Crystal	Space group	Method	Density [g/cm3]
LaInS₃	Pnma	ML-r2SCAN	5.24
Zn₇Ni₈PtO₁₆	R-3m	ML-HSE06	7.46
AgCr₂S₄	Fd-3m	ML-r2SCAN+rVV10	4.41
CHfON	I4₁md	ML-r2SCAN+rVV10	7.09
GaFe₃Co₃Sn	P2/m	ML-r2SCAN	8.70
Nd₁₆Cu₄BiAsP₆Pd₄	Pm-3m	ML-r2SCAN+rVV10	7.06
ordered In₀.₇₅Ga₀.₂₅Sb	I-42m	ML-r2SCAN+rVV10	5.66
CaLaMnN₂	Pm	ML-r2SCAN	4.90